formula	space group	system	theory	remark	E_vac − E_VBM [eV]
Te₂S₃Br(011̄)	P1̄, No. 2	-	ML-r2SCAN+rVV10	-	5.9
Cs2Rb2HfAg2F18	Pm	(001) surface	ML-DFT-r2SCAN	-	8.5
double perovskite Sr₂YOsO₆(001)	-	-	ML-r2SCAN+U+rVV10	-	3.2
CsTaAl₉Te₁₅S₂(110)	I4₁/a, No. 88	-	ML-DFT-r2SCAN	-	4.7
SrAg₂PtS₄(010)	I222, No. 23	-	ML-r2SCAN+rVV10	-	5.4
SrZrO₂Te(110)	P4mm, No. 99	-	ML-DFT-r2SCAN	-	5.0
SbS₂(201̄)	C2/m, No. 12	-	ML-r2SCAN+D4	-	5.3
NaLi3F4	C2	(001) surface	ML-DFT-r2SCAN	-	7.8
SbPSe₃(010)	Pnn2, No. 34	-	ML-r2SCAN+D4	-	5.6
FrKGe₂Cl₆(100)	Pa3̄, No. 205	-	ML-DFT-r2SCAN	-	6.2
In2TeSe	R3m	(11-23) surface	ML-r2SCAN+rVV10	-	5.2
Cs₃SbSe₄(001)	Pnma, No. 62	-	ML-r2SCAN+rVV10	-	4.4
Tb₃CuCaS₇(202̄1)	P6₃, No. 173	-	ML-DFT-r2SCAN	4f levels left out	5.1
Ba3B4O9	R-3	(11-20) surface	ML-DFT-r2SCAN	-	4.1
La2Te3	R-3c	(0001) surface	ML-DFT-r2SCAN	-	6.3
TlAsO₃(0001)	R3̄, No. 148	-	ML-DFT-r2SCAN	-	5.3
Y₂Mg₄Al₂SiP₈(102)	I4̄2m, No. 121	-	ML-DFT-r2SCAN	-	4.8
Pr4PdO7	C2/m	(10-1) surface	ML-r2SCAN+rVV10	4f levels left out	4.8
MgBeTe2	R-3m	(0001) surface	ML-r2SCAN+rVV10	-	5.3
Zn₂Al₂Se₅(201)	C2, No. 5	-	ML-DFT-r2SCAN	-	6.1
Cd2TeSe	I-42d	(110) surface	ML-DFT-r2SCAN	-	5.8
Pb₄Ti₃GeO₁₂(001)	I4mm, No. 107	-	ML-DFT-r2SCAN	-	5.3
AlRe₃O₁₂(112̄0)	R3m, No. 160	-	ML-DFT-r2SCAN	-	8.7
Ba2AcAlTe5	I4/mcm	(101) surface	ML-DFT-r2SCAN	-	4.8